At the ML-DFT-r2SCAN level, NaGaGe2C2O10 (space group P3m1) (remark: without LO-TO splitting) shows a highest optical phonon frequency at Γ of 1505 cm^-1.
According to ML-r2SCAN+rVV10, P2PbS4 (space group P-3) (remark: without LO-TO splitting) has a highest optical phonon frequency at Γ of 599 cm^-1.